Estimated by a model fitted to DFT

Formula; Functional; Ideal work of separation (W_sep) [J m⁻²]
rhombohedral BaNiF₆(101̄0) on tetragonal K₂PdCl₄(001); ML-estimated r2SCAN+rVV10; 0.6